Output of a DFT surrogate for known or invented materials (not simulated directly)

Compound & Space group & System & Theory & Remark & Result \\
\hline
Bi$_3$AsS$_6$ & P2$_1$/m, #11 & (10$\bar{1}$) surface plane & ML-DFT-r2SCAN & - & surface energy 0.2 J m⁻² \\
amorphous 65.8Al$_2$O$_3$-24.6SrO-9.6B$_2$O$_3$ (mol%) & - & - & ML-r2SCAN+rVV10 & a learned potential made the glass & density 3.2 g/cm³ \\
Ba2Al6O11 & Pnnm & interstitial Ba, in the growth that favours it most & ML-r2SCAN with HSE06 band edges & further charges may be stable & formation energy (E$_F$ = E$_g$/2) 2.0 eV \\
Ru$_7$CoSc$_4$Sb$_4$ & P$\bar{4}$3m, #215 & - & ML-DFT-r2SCAN & - & unscreened plasma frequency 2.2 eV \\
RuAl(110)/rutile-type RuO$_2$(110) stack & - & - & ML-r2SCAN+rVV10 & this method failed a lab check & W$_{sep}$ 2.8 J m⁻² \\
GaVTe3 & R-3 & (0001) surface & ML-r2SCAN+rVV10 & - & workfunction 5.0 eV \\
TaAs(101) contact to Li$_3$As(0001) & - & - & ML-r2SCAN+rVV10 with HSE06 band edges & this method failed a lab check & Schottky barrier to the conduction band 0.1 eV \\
LaV$_2$O$_9$Br & Pbcm, #57 & vanadium on the La site & ML-DFT-HSE06 & further charges may be stable & (+/0) thermodynamic transition level above the valence band edge 1.8 eV \\
C$_4$H$_6$O$_6$Zn & P2$_1$/c, #14 & (10$\bar{1}$) surface plane, from the bulk band edges & ML-DFT-r2SCAN & - & ionisation energy 6.6 eV \\
Be$_3$ZnSe$_3$S & Pmn2$_1$, #31 & point defect Be$_{Se}$, defect formation energy minimized over growth conditions & ML-r2SCAN with HSE06 band edges & further charges may be stable & formation energy (E$_F$ = E$_g$/2) 3.7 eV \\
amorphous Se$_{13}$Sb$_{16}$Te$_{71}$ & - & - & ML-r2SCAN+D3 & a learned potential made the glass & formation energy E$_f$ 0.0 eV/atom \\
MgScBiO4 & Imma & (110) surface, from the bulk band edges & ML-DFT-r2SCAN & - & ionisation energy 4.7 eV \\
TaRaF$_7$ & P6$_3$/mcm, #193 & - & ML-DFT-r2SCAN & - & electron band mass 21 m0 \\
NaC$_3$NH$_4$I & P$\bar{1}$, #2 & - & ML-r2SCAN and r2SCAN+rVV10 & - & static dielectric constant 4.4 \\
GaCrFe$_2$ & F$\bar{4}$3m, #216 & - & ML-r2SCAN, quasi-harmonic to first order & - & average linear CTE at 300 K (r2SCAN) 14 ppm/K \\
Bi$_3$CsSe$_5$ & Pnma, #62 & - & ML-r2SCAN+rVV10 & - & predicted energy band gap 1.3 eV \\